Crystal, Symmetry, Case, Functional, κL [W/m-K]
Sr2FeSbO6, #12, T = 300 K, ML-r2SCAN+U, 3.0
Cd14FeSe9S7, #111, T = 300 K, ML-r2SCAN+rVV10, 3.6
Cu2InAsO6, #1, T = 300 K, ML-r2SCAN+U, 6
ordered Ba0.5Ca0.5CO3, #26, T = 300 K, ML-r2SCAN meta-GGA, 1.3
TaCl3, #2, T = 300 K, ML-r2SCAN+U+rVV10, 4
ordered CdTe0.5S0.5, #156, T = 300 K, ML-r2SCAN+rVV10, 4
Li2ZnSeS, #160, T = 300 K, ML-r2SCAN meta-GGA, 10
Ca2Ga2GeO7, #26, T = 300 K, ML-r2SCAN meta-GGA, 1.9